Estimated by a model fitted to DFT

film of kesterite Cu2ZnSnS4(001) on tetragonal XeIF7(001)
functional: surrogate r2SCAN+rVV10
work of separation (WoS): 0.4 J m-2

P63/mmc Ta3AlC2(0001) on P63mc ZnO(0001)A
functional: surrogate r2SCAN+rVV10
remark: this method failed a lab check: work of separation
work of separation (WoS): 4.2 J m-2

film of tetragonal Sr2Nb5O9(001) on TaN(11-20) [P-62m]
functional: surrogate r2SCAN+rVV10
work of separation (WoS): 2.1 J m-2

Fm-3m Pb(100) on P4132 Nb3Al2C(110)
functional: surrogate r2SCAN+rVV10
work of separation (WoS): 1.9 J m-2

film of tetragonal NbAs(001) on γ′-Cu3Al(100)
functional: surrogate r2SCAN+rVV10
work of separation (WoS): 4 J m-2

P-4m2 CdZnTe2(100) [zincblende (110)] on I-43d Th3P4(110)
functional: surrogate r2SCAN+rVV10
work of separation (WoS): 0.9 J m-2

film of tetragonal Hf5Te4(110) on rutile RuO2(100)
functional: surrogate r2SCAN+rVV10
work of separation (WoS): 2.5 J m-2

film of fcc Pb(100) on orthorhombic perovskite SrRuO3(010)
functional: surrogate r2SCAN+rVV10
work of separation (WoS): 1.4 J m-2

film of rock-salt PaN(111) on hexagonal Re(0001)
functional: surrogate r2SCAN+rVV10
work of separation (WoS): 4.8 J m-2

film of cubic AgBr(100) on cubic Ge(111)
functional: surrogate r2SCAN+rVV10
work of separation (WoS): 0.9 J m-2

NiAl(110) on CaWO4(112) (scheelite structure)
functional: surrogate r2SCAN+rVV10
remark: this method failed a lab check: a work of adhesion's change between two substrates
interfacial cleavage energy: 0.7 J m-2

film of delafossite PtCoO2(01-12) on marcasite-type CuSe2(101)
functional: surrogate r2SCAN+rVV10
work of separation (WoS): 1.2 J m-2